A Sn vacancy (V_Sn) in NbCoSn half-Heusler (growth conditions most conducive to defect formation) was studied in ML-r2SCAN with HSE06 band edges (remark: further charges may be stable), where its formation energy (EF = Eg/2) equals 4.58 eV.

Gd replacing Na (Gd_Na) in NaPbAl5O9 [P21/c, No. 14] (growth conditions most conducive to defect formation) was studied in ML-r2SCAN with HSE06 band edges (remark: further charges may be stable), where its formation energy (EF = Eg/2) equals 0.56 eV.

Within ML-r2SCAN with HSE06 band edges, Mg on Ge's site in Cu2MgGeO4 [P2/c] (in the growth that favours it most) (remark: further charges may be stable) is found to have a formation energy (EF = Eg/2) of 0.48 eV.

Tl on Nb's site in RbTl2NbO4 [Imm2] (in the growth that favours it most) was studied in ML-r2SCAN with HSE06 band edges (remark: further charges may be stable), where its formation energy (EF = Eg/2) equals 1.52 eV.

The Se self-interstitial (Se_i) in Zn8SSe7 [F-43m, No. 216] (growth conditions most conducive to defect formation) was studied in ML-r2SCAN with HSE06 band edges (remark: further charges may be stable), where its formation energy (EF = Eg/2) equals 2.39 eV.

Within an ML model of the study of a defect (r2SCAN, against HSE06's band edges), In replacing Ge (In_Ge) in Ge3Si13 [P1, No. 1] (remark: further charges may be stable) is found to have a defect formation energy at mid-gap under the most favorable growth conditions of 1.11 eV.

Within ML-r2SCAN with HSE06 band edges, N on Te's site in Ag2ZnSiTe4 [Pmn21] (in the growth that favours it most) (remark: further charges may be stable) is found to have a formation energy (EF = Eg/2) of 3.00 eV.

Sn on Bi's site in Bi2Se3 [R-3m] (in the growth that favours it most) was studied in ML-r2SCAN+rVV10 with HSE06 band edges (remark: further charges may be stable), where its formation energy (EF = Eg/2) equals 0.17 eV.

K on Sr's site in Sr7Zr(BO3)6 [R-3] (in the growth that favours it most) was studied in ML-r2SCAN with HSE06 band edges (remark: further charges may be stable), where its formation energy (EF = Eg/2) equals -0.10 eV.

Mg on Y's site in Y2TiO5 [Pnma] (in the growth that favours it most) was studied in ML-r2SCAN with HSE06 band edges (remark: further charges may be stable), where its formation energy (EF = Eg/2) equals 1.02 eV.

Within an ML model of the study of a defect (r2SCAN, against HSE06's band edges), interstitial N (N_i) in Cu2In2TeS3 [C2, No. 5] (remark: further charges may be stable) is found to have a defect formation energy at mid-gap under the most favorable growth conditions of 3.61 eV.

Within an ML model of the study of a defect (r2SCAN, against HSE06's band edges), interstitial H in Al2SiO5 [P-1] (remark: further charges may be stable) is found to have a defect formation energy at mid-gap under the most favorable growth conditions of 1.95 eV.

Sb on Ge's site in Sr2MgGe2O7 [P-421m] (in the growth that favours it most) was studied in ML-r2SCAN with HSE06 band edges (remark: further charges may be stable), where its formation energy (EF = Eg/2) equals 0.91 eV.

Interstitial H (H_i) in Nb2O5 [C2/c, No. 15] was studied in an ML model of the study of a defect (r2SCAN, against HSE06's band edges, with one trapped carrier's self-interaction removed) (remark: further charges may be stable), where its defect formation energy at mid-gap under the most favorable growth conditions equals -0.60 eV.

Interstitial Co (Co_i) in SrLaInO4 [Pca21, No. 29] (growth conditions most conducive to defect formation) was studied in ML-r2SCAN with HSE06 band edges (remark: further charges may be stable), where its formation energy (EF = Eg/2) equals 2.27 eV.

S vacancy in AgFeS2 [I-42d] (in the growth that favours it most) was studied in ML-r2SCAN+rVV10 with HSE06 band edges (remark: further charges may be stable), where its formation energy (EF = Eg/2) equals 1.88 eV.

Within ML-r2SCAN+rVV10 with HSE06 band edges, antisite Te on the S sublattice (Te_S) in HgCd2Te2S [Cmc21, No. 36] (growth conditions most conducive to defect formation) (remark: further charges may be stable) is found to have a formation energy (EF = Eg/2) of -0.03 eV.

Mn replacing Ga (Mn_Ga) in Cu2InGaTe2Se2 [C2, No. 5] (growth conditions most conducive to defect formation) was studied in ML-r2SCAN+rVV10 with HSE06 band edges (remark: further charges may be stable), where its formation energy (EF = Eg/2) equals 0.17 eV.

Interstitial H (H_i) in Ga2TeS2 [Cc, No. 9] (growth conditions most conducive to defect formation) was studied in ML-r2SCAN+rVV10 with HSE06 band edges (remark: further charges may be stable), where its formation energy (EF = Eg/2) equals 1.37 eV.

Cs vacancy in CsTa3O6(CO3)2 [P-3m1] (in the growth that favours it most) was studied in ML-r2SCAN with HSE06 band edges (remark: further charges may be stable), where its formation energy (EF = Eg/2) equals 0.88 eV.

Antisite Hg on the Te sublattice (Hg_Te) in HgCdTe2 [P42/m, No. 84] (growth conditions most conducive to defect formation) was studied in ML-r2SCAN+rVV10 with HSE06 band edges (remark: further charges may be stable), where its formation energy (EF = Eg/2) equals 1.56 eV.

Cl replacing O (Cl_O) in Tl2O3 [P-3m1, No. 164] (growth conditions most conducive to defect formation) was studied in ML-r2SCAN with HSE06 band edges (remark: further charges may be stable), where its formation energy (EF = Eg/2) equals 0.54 eV.

B on Ge's site in Be2GaGe2N5 [Cmc21] was studied in an ML model of the study of a defect (r2SCAN, against HSE06's band edges, with one trapped carrier's self-interaction removed) (remark: further charges may be stable), where its defect formation energy at mid-gap under the most favorable growth conditions equals 1.31 eV.

Within an ML model of the study of a defect (r2SCAN, against HSE06's band edges), Mg on Hf's site in Hf2(CN2)N2 [P-3m1] (remark: further charges may be stable) is found to have a defect formation energy at mid-gap under the most favorable growth conditions of 1.48 eV.

O replacing S (O_S) in Ag2HgSnTe3S [Cm, No. 8] (growth conditions most conducive to defect formation) was studied in ML-r2SCAN+rVV10 with HSE06 band edges (remark: further charges may be stable), where its formation energy (EF = Eg/2) equals 1.15 eV.

Within ML-r2SCAN with HSE06 band edges, N replacing O (N_O) in cubic Zn2Ti3O8 (growth conditions most conducive to defect formation) (remark: further charges may be stable) is found to have a formation energy (EF = Eg/2) of 2.29 eV.

Ge on Mg's site in Mg3Rh2H12 [Pn-3] (in the growth that favours it most) was studied in ML-r2SCAN with HSE06 band edges (remark: further charges may be stable), where its formation energy (EF = Eg/2) equals 1.43 eV.

Within an ML model of the study of a defect (r2SCAN, against HSE06's band edges, with one trapped carrier's self-interaction removed), interstitial Y in Mg2AsN3 [Cmc21] (remark: further charges may be stable) is found to have a defect formation energy at mid-gap under the most favorable growth conditions of 6.17 eV.

Y on Li's site in LiYTi2O6 [Pmc21] (in the growth that favours it most) was studied in ML-r2SCAN with HSE06 band edges (remark: further charges may be stable), where its formation energy (EF = Eg/2) equals -2.36 eV.

Within ML-r2SCAN+rVV10 with HSE06 band edges, S on Li's site in K2Li2ZrS4 [P63mc] (in the growth that favours it most) (remark: further charges may be stable) is found to have a formation energy (EF = Eg/2) of 1.34 eV.

F on O's site in Sr6CaZr(BO3)6 [R-3] (in the growth that favours it most) was studied in ML-r2SCAN with HSE06 band edges (remark: further charges may be stable), where its formation energy (EF = Eg/2) equals 0.32 eV.

La replacing Sn (La_Sn) in TiSn7O16 [Immm, No. 71] was studied in an ML model of the study of a defect (r2SCAN, against HSE06's band edges) (remark: further charges may be stable), where its defect formation energy at mid-gap under the most favorable growth conditions equals 2.84 eV.